Surrogate-model predictions

Formula  Symmetry  System  Theory  Result
α-BeO  -  complex formed by a Mg-for-Be substitution and a Mg-for-Be substitution  surrogate HSE06 hybrid DFT  binding energy of the complex (n-type limit, E_F = E_c, positive = bound) -0.51 eV
rhombohedral LaAlO3  R-3c  Zn on Al's site next to Zn on La's site  ML-HSE06 hybrid DFT  binding energy of the complex (Zn_Al⁺ + Zn_La⁺ → (Zn_Al-Zn_La)²⁺, positive = bound) 0.6 eV
zinc-blende GaP  F-43m  In on Ga's site next to interstitial Cu  surrogate HSE06 hybrid DFT  binding energy of the complex (In_Ga⁰ + Cuᵢ⁺ → (In_Ga-Cuᵢ)⁺, positive = bound) 0.09 eV
zinc-blende CdTe  -  complex formed by an As-for-Te substitution and a Zn-for-Cd substitution  ML-predicted HSE06 hybrid DFT  binding energy of the complex (As_Te⁺ + Zn_Cd⁰ → (As_Te-Zn_Cd)⁺, positive = bound) 0.2 eV
zinc-blende SiGe  F-43m  C on Si's site next to interstitial Li, an ordered alloy  ML-predicted HSE06 hybrid DFT  binding energy of the complex (C_Si⁰ + Liᵢ⁺ → (C_Si-Liᵢ)⁺, positive = bound) -0.06 eV
diamond-cubic Ge  Fd3̄m  complex formed by C at a substitutional site and Te at a substitutional site  surrogate HSE06 hybrid DFT  binding energy of the complex (neutral pair from neutral constituents, positive = bound) 0.42 eV
tetragonal SrTiO3  I4/mcm  W on Ti's site next to interstitial Co  surrogate HSE06 hybrid DFT  binding energy of the complex (W_Ti⁺ + Coᵢ⁺ → (W_Ti-Coᵢ)²⁺, positive = bound) -0.01 eV
InGaZnO₄  P2/m  complex formed by an Y-for-Ga substitution and a Zn antisite on the Ga site, ordered alloy  ML-HSE06 hybrid DFT  binding energy of the complex (n-type limit, E_F = E_c, positive = bound) 0.06 eV
rutile SnO₂  -  complex formed by a Sn antisite on the O site and a vanadium interstitial  ML-predicted HSE06 hybrid DFT  binding energy of the complex (Sn_O⁴⁺ + vanadiumᵢ³⁺ → (Sn_O-vanadiumᵢ)⁷⁺, positive = bound) -2.55 eV
monoclinic Ga₂O₃  -  complex formed by a Ba-for-Ga substitution and a vacancy on the O sublattice  ML-HSE06 hybrid DFT  binding energy of the complex (E_F = E_v + E_g/2, positive = bound) 2.29 eV
monoclinic HfO₂  P2₁/c  complex formed by a Be-for-Hf substitution and a Ca-for-Hf substitution  estimated HSE06 hybrid DFT  binding energy of the complex (Be_Hf⁰ + Ca_Hf⁰ → (Be_Hf-Ca_Hf)⁰, positive = bound) 1.64 eV
beta-Si₃N₄  -  complex formed by an O-for-N substitution and a Re-for-Si substitution  surrogate HSE06 hybrid DFT  binding energy of the complex (O_N⁻ + Re_Si²⁻ → (O_N-Re_Si)³⁻, positive = bound) 1.19 eV